Approximate values from a learned model for materials that may not exist (not calculations)

When Cu₂K₅Mo₃O₁₁Sc [No. 64] is calculated with ML-r2SCAN+U, the distance to the next valence band of its spin is 0.00 eV. When Tl2Hg2NiCl8 [P-1] is calculated with ML-r2SCAN+U+rVV10, the distance to the next valence band of its spin is 0.06 eV. When Bi₂O₅U [No. 62] is calculated with ML-r2SCAN+rVV10, the distance to the next valence band of its spin is 0.00 eV. We ran ML-r2SCAN on AmCu₂F₈Na [No. 97] and found that its distance to the next valence band of its spin is 0.00 eV. We ran ML-r2SCAN+U on FeO₄Sm₂ [No. 135] and found that its distance to the next valence band of its spin is 0.01 eV. We ran ML-r2SCAN+U on Cl₆K₂Np [No. 2] and found that its distance to the next valence band of its spin is 0.02 eV. We ran ML-r2SCAN+U+rVV10 on HfTiAlRuF12 [Cc] and found that its distance to the next valence band of its spin is 0.01 eV. We ran ML-r2SCAN+U on Cr₂Mg₃O₁₄Si₄ [No. 15] and found that its distance to the next valence band of its spin is 0.01 eV. When F₈KRuZn₂ [No. 2] is calculated with ML-r2SCAN+rVV10, the distance to the next valence band of its spin is 0.12 eV. When As₂EuO₈Rb₃ [No. 164] is calculated with ML-r2SCAN, the distance to the next valence band of its spin is 0.00 eV. When MoCu3N9 [Cc] is calculated with ML-r2SCAN+U, the distance to the next valence band of its spin is 0.02 eV. When Co8O9 [P-1] is calculated with ML-r2SCAN+U, the distance to the next valence band of its spin is 0.02 eV. We ran ML-r2SCAN+U on Cr₈Cu₇O₃₂Zn [No. 2] and found that its distance to the next valence band of its spin is 0.04 eV. We ran ML-r2SCAN+U on Cu₃O₆PdY [No. 141] and found that its distance to the next valence band of its spin is 0.01 eV. When K₂NpS₄Sc [No. 10] is calculated with ML-r2SCAN+rVV10, the distance to the next valence band of its spin is 0.10 eV. We ran ML-r2SCAN+U on SrSeMnRuO6 [Pc] and found that its distance to the next valence band of its spin is 0.00 eV.